{"compound": "amorphous W17Si17P20Se46 (at.%)", "method": "ML-r²SCAN", "remark": "a learned potential made the glass", "ρ [g/cm³]": 5.0}
{"compound": "amorphous Si0.43Zr0.34B0.23O1.084N0.534", "method": "ML-r²SCAN+rVV10", "remark": "a learned potential made the glass", "ρ [g/cm³]": 3.6}
{"compound": "amorphous (SiO2)0.649(B2O3)0.209(P2O5)0.142", "method": "ML-r²SCAN+rVV10", "remark": "a learned potential made the glass", "ρ [g/cm³]": 2.2}
{"compound": "amorphous (SiO2)0.695(CaO)0.235(B2O3)0.07", "method": "ML-r²SCAN+rVV10", "remark": "a learned potential made the glass", "ρ [g/cm³]": 2.4}
{"compound": "Ag62Co26As12 glass (at.%)", "method": "ML-r²SCAN+rVV10", "remark": "a learned potential made the glass", "ρ [g/cm³]": 9.3}
{"compound": "amorphous Y0.61Al0.39O0.965N0.357", "method": "ML-r²SCAN+rVV10", "remark": "a learned potential made the glass", "ρ [g/cm³]": 4.5}
{"compound": "amorphous HfTiZrOx (Hf:Ti:Zr = 65:20:15)", "method": "ML-r²SCAN+rVV10", "remark": "a learned potential made the glass", "ρ [g/cm³]": 7.9}
{"compound": "Zr70Nb6Si5P19 glass (at.%)", "method": "ML-r²SCAN", "remark": "a learned potential made the glass", "ρ [g/cm³]": 6.3}
{"compound": "amorphous (ZrO2)0.51(TiO2)0.27(SiO2)0.22", "method": "ML-r²SCAN+rVV10", "remark": "a learned potential made the glass", "ρ [g/cm³]": 4.4}
{"compound": "amorphous Ge14Sb18Se68 (at.%)", "method": "ML-r²SCAN+rVV10", "remark": "a learned potential made the glass", "ρ [g/cm³]": 4.6}
{"compound": "amorphous Si88Zr12 oxynitride with 59% N", "method": "ML-r²SCAN+rVV10", "remark": "a learned potential made the glass", "ρ [g/cm³]": 3.2}
{"compound": "amorphous (SiO2)0.721(B2O3)0.145(CaO)0.116(Al2O3)0.017", "method": "ML-r²SCAN+rVV10", "remark": "a learned potential made the glass", "ρ [g/cm³]": 2.3}
{"compound": "amorphous W44Ti10Mo5B41 (at.%)", "method": "ML-r²SCAN", "remark": "a learned potential made the glass", "ρ [g/cm³]": 13.2}
{"compound": "amorphous Ti67Hf33 oxide", "method": "ML-r²SCAN+rVV10", "remark": "a learned potential made the glass", "ρ [g/cm³]": 5.9}
{"compound": "amorphous (SiO2)0.761(P2O5)0.087(SrO)0.152", "method": "ML-r²SCAN+rVV10", "remark": "a learned potential made the glass", "ρ [g/cm³]": 2.6}
{"compound": "amorphous Sc71Al15Zr14 oxide", "method": "ML-r²SCAN+rVV10", "remark": "a learned potential made the glass", "ρ [g/cm³]": 4.1}